Approximate values from a learned model for known or invented materials:

hexagonal EuSn₂₁W₄O₅₂ (space group P-62c, no. 190) / ML-r2SCAN / C13: 131 GPa
trigonal Li₉Ti₃Co₁₇Pt₂₄Au₃ (space group P3m1, no. 156) / ML-r2SCAN / C13: 111 GPa
orthorhombic Sc₆InAl₅ (space group Cmmm, no. 65) / ML-r2SCAN / C13: 71 GPa
monoclinic La₃Sr₃Zn₂ (space group P2/c, no. 13) / ML-r2SCAN / C13: 13 GPa
triclinic Y₃Sc₉Zn₃C₅ (space group P1, no. 1) / ML-r2SCAN / C13: 46 GPa
monoclinic Zr₂V₃N₄ (space group C2/m, no. 12) / ML-r2SCAN / C13: 141 GPa
monoclinic Li₂CoSe₆ (space group P2₁/c, no. 14) / ML-r2SCAN+U / C13: 22 GPa
tetragonal Mg₁₇TiCo₈Cu₂ (space group P4/mmm, no. 123) / ML-r2SCAN / C13: 43 GPa
VW5Mo4 (space group P4/mmm) / ML-r2SCAN / C13: 184 GPa
RbMn(SeO4)2 (space group P-1) / ML-r2SCAN / C13: 15 GPa
NH4CeAs3S6 (space group R3) / ML-r2SCAN and PBEsol+U / C13: 11 GPa
orthorhombic LaTiTaN₄ (space group Pbca, no. 61) / ML-r2SCAN / C13: 106 GPa
tetragonal LaRuRhNb₂ (space group I-4m2, no. 119) / ML-r2SCAN / C13: 98 GPa
orthorhombic Sr₄RhSn₃ (space group Pmm2, no. 25) / ML-r2SCAN / C13: 24 GPa
monoclinic Y₄Bi₂AsS (space group P2/m, no. 10) / ML-r2SCAN+rVV10 / C13: 51 GPa
rhombohedral Y₄Sc₂NbNi₂As₉ (space group R3m, no. 160) / ML-r2SCAN / C13: 56 GPa
monoclinic Y₃Pt₄Ge₆ (space group P2₁/m, no. 11) / ML-r2SCAN / C13: 101 GPa
La4RuCu3 (space group P4/mmm) / ML-r2SCAN / C13: 47 GPa
Zn2P (space group Cmcm) / ML-r2SCAN / C13: 43 GPa
tetragonal SrRuNiAs₂ (space group I-4m2, no. 119) / ML-r2SCAN / C13: 62 GPa
hexagonal CaPt₂Y (space group P6₃/mmc, no. 194) / ML-r2SCAN / C13: 59 GPa
Hf3Zr3Ta2Se16 (space group R3m) / ML-r2SCAN+rVV10 / C13: 11 GPa
monoclinic TmLuCl₆ (space group C2, no. 5) / ML-r2SCAN+rVV10 / C13: 7 GPa
monoclinic Ca₃Mn₅Cu₂Pd₂₀ (space group C2/m, no. 12) / ML-r2SCAN / C13: 92 GPa
monoclinic GeTa₂O₆ (space group C2/m, no. 12) / ML-r2SCAN / C13: 72 GPa
LiMnAlO3 (space group P-6) / ML-r2SCAN+U / C13: 88 GPa
rhombohedral CsLaS₂ (space group R-3m, no. 166) / ML-r2SCAN+rVV10 / C13: 26 GPa
hexagonal Mg₄Pd₂InIr (space group P-6m2, no. 187) / ML-r2SCAN / C13: 57 GPa
orthorhombic Mn₂YAlO (space group Pca2₁, no. 29) / ML-r2SCAN / C13: 50 GPa
monoclinic Ta₁₁WSi₂₄ (space group C2, no. 5) / ML-r2SCAN / C13: 85 GPa
monoclinic Np₄Ag₄Mo₃WO₂₄ (space group P2₁/c, no. 14) / ML-r2SCAN / C13: 45 GPa
hexagonal Mn₆GaIn (space group P-6m2, no. 187) / ML-r2SCAN / C13: 31 GPa